Estimates, from a fitted model

Columns: ML-estimated average atomic volume [Å³]; ML-estimated Debye temperature [kelvins]; ML-estimated compression modulus [gigapascals]; ML-estimated enthalpy of formation from the elements [eV/at.]
BaNa2MnV2O8: 13.6 392 71 -2.57
Rb4PbO4: 23 180 31.4 -1.42
Ca2B5IO9: 12.3 460 71 -2.79
SrMnGe2O7 (space group P21/c): 13.0 421 91 -2.25
Cu2GeSe0.89S2.11: 19.4 296 75 -0.36
Mn3Ga4Nb6Na12O30 (space group P21/c): 12.0 473 113 -2.47
Ta3O7: 11.9 416 152 -3.04
CdBr3: 30 136 17.5 -0.94
KPdO6: 15.0 263 29.3 -0.52
Nb3BrN12: 15.6 304 32.4 0.00
Gd5O2Cl9: 23 233 52 -2.91
Y2Hg3Pt3F24: 14.5 196 30.8 -2.19
Mg2As1.79P0.21O7: 11.7 541 107 -2.24
AgCaAlF6: 13.0 369 68 -3.36
Eu3H10Rb: 14.1 282 26.0 -0.52
CsHg2VO4: 19.7 167 39.2 -1.54
RbY2CuSe4: 26 234 48.5 -1.72
AlNb2F12: 13.9 305 20.2 -3.32
InAsH5NO5 (space group P4_32_12): 10.1 331 36.3 -1.09
KLa(CS3)2: 23 231 26.3 -0.95
Nb4CoO4: 12.5 479 225 -1.99
Ca2MgMoO6 (space group I4/m): 11.5 561 138 -2.89
Li2Pr4Cu4Se9: 22 241 58 -1.44
La4Cu2As5: 24 286 76 -1.25
B4SbF9 (space group Pnma): 15.4 184 8.4 -2.56
La5N2F9: 15.9 344 93 -3.77
Ca3Co6Te14Se4: 24 225 54 -0.56
SiP2S2O2F2: 20 205 9.1 -1.76
CdGa: 20 175 55 -0.01
Yb3Ho5O12: 14.2 394 150 -3.90
Cd2H11C6B2Cl5O3: 13.6 228 12.4 -0.61
TlAsPbSe4: 28 135 22.1 -0.27